Machine-learning estimates, not calculations

surrogate r2SCAN+rVV10 gives the ScSi (010) [Cmcm]/V3B4 (112) [Immm] interface an interfacial work of separation of 2.95 J m⁻². surrogate r2SCAN+rVV10 gives TiO2 (110) (brookite type) covered by La (111) (remark: this method failed a lab check: a work of adhesion's change between two substrates) an interfacial work of separation of 2.35 J m⁻². surrogate r2SCAN+rVV10 gives MoN-terminated δ-MoN-type MoN (11−20) covered by Na (110) (remark: this method has passed no lab check, and failed one on pairs that react) an interfacial work of separation of 1.23 J m⁻². surrogate r2SCAN+rVV10 predicts that the Ir2Si (100) [Pnma]/MgS (100) [Fm-3m] interface (remark: this method failed a lab check: work of separation) has an interfacial work of separation of 1.53 J m⁻². surrogate r2SCAN+rVV10 gives the TaSe3 (10-1) [P2_1/m]/Cu2GeTe3 (101) [Imm2] interface an interfacial work of separation of 0.33 J m⁻². surrogate r2SCAN+rVV10 predicts that Pmmn Ag3Sn(100) on I41md NbAs(101) has an interfacial work of separation of 1.93 J m⁻². surrogate r2SCAN+rVV10 predicts that P42/mnm CrO2(101) on Pna21 MgGeN2(100) (remark: this method failed a lab check: work of separation) has an interfacial work of separation of 2 J m⁻². surrogate r2SCAN+rVV10 gives the ScRh3 (110) [Pm-3m]/PdSb2 (110) [Pa-3] interface an interfacial work of separation of 3.7 J m⁻².